Rough figures, taken from calculations and perturbed at random

Crystal; Case; Method; Remark; +3/+2 transition level relative to the CBM (downward) [eV]
monoclinic HfO2; nearest-neighbour configuration of one N atom in an interstitial position and one H atom in an interstitial position; approximate HSE06; H_i–N_i can rearrange into a lower defect; 3.83